Surrogate-model predictions

| crystal | functional | remark | W_sep [J/m²] |
|---|---|---|---|
| Pb(111) coating on Ta-ended Ta₂N(101̄1) (ε-Fe2N structure) | estimated r²SCAN+rVV10 | this method has passed no lab check, and failed one on pairs that react | 2.68 |
| P4/mmm MnIr(110) on Pnma SrGd2O4(001) | estimated r²SCAN+rVV10 | this method failed a lab check: work of separation | 1.63 |
| NdMg₂(111)/Y₂C(0001) stack | estimated r²SCAN+rVV10 | - | 1.8 |
| NbAs₂(001)/cubic CdSe(110) stack | estimated r²SCAN+rVV10 | this method failed a lab check: work of separation | 1.27 |